Surrogate-model predictions

We ran estimated HSE06 on a complex of a Ti atom occupying a Si lattice site and a K interstitial defect in 4H-SiC (remark: shallow levels aren't counted) and found that its transition level above valence band (+1/0) is 2.45 eV. We ran surrogate HSE06 on a complex of a substitutional Cl impurity and a substitutional Se impurity in diamond cubic Si (remark: shallow levels aren't counted) and found that its transition level above valence band (+3/+2) is 0.25 eV. We ran ML-predicted HSE06 on a complex of an As atom occupying an O lattice site and a Ge atom occupying a Si lattice site in α-quartz SiO2 (P3221) (remark: shallow levels aren't counted) and found that its transition level above valence band (+2/+1) is 1.42 eV. We ran estimated HSE06 on a complex of a substitutional Sb impurity and a Cl interstitial defect in Ge-I (remark: shallow levels aren't counted) and found that its transition level above valence band (+2/+1) is 0.33 eV. When a complex of a Hf atom occupying a B lattice site and a N vacancy in BN (F-43m) is calculated with ML-estimated HSE06 (remark: shallow levels aren't counted), the transition level above valence band (+1/0) is 2.99 eV. We ran surrogate HSE06 on a complex of a Fe atom occupying an Al lattice site and an I atom occupying an O lattice site in corundum (Al2O3) (remark: shallow levels aren't counted) and found that its transition level above valence band (-1/-2) is 7.74 eV. We ran estimated HSE06 on a complex of a S atom occupying a N lattice site and a Be interstitial defect in wurtzite GaN (remark: shallow levels aren't counted) and found that its transition level above valence band (+3/+1) is 2.82 eV. We ran estimated HSE06 on a complex of a Cd atom occupying a Si lattice site and a Fe atom occupying a Si lattice site in β-Si3N4 (remark: shallow levels aren't counted) and found that its transition level above valence band (-1/-2) is 1.65 eV.